Ga0.5Al0.5As/Al0.9375In0.0625As heterostructure, pseudomorphic on Ge(110) by ML-HSE06 + spin-orbit coupling (remark: this method failed a lab check) → barrier height for holes going from Al0.5Ga0.5As to In0.0625Al0.9375As 0.21 eV